Machine-learning estimates, not calculations

Task: estimate the estimated r²SCAN+rVV10 result for P63/mmc TlInS2(0001) on Cmcm BaZnOS(001).
Answer: work of separation 0.5 J/m²

Q: What does estimated r²SCAN+rVV10 give for Ba₂PdF₆(100) (Cmce) covered by LiBr(100) (Fm3̄m)?
A: The work of separation is 0.6 J/m².

Q: What does estimated r²SCAN+rVV10 give for AlO₂H(100) (Pnma) covered by CoSi(100) (P2₁3) (remark: this method failed a lab check: work of separation)?
A: The work of separation is 0.6 J/m².

Task: estimate the estimated r²SCAN+rVV10 result for SnO₂(101) (P4₂/mnm) covered by Cr(110) (Im3̄m) (remark: this method failed a lab check: work of separation).
Answer: work of separation 4.2 J/m²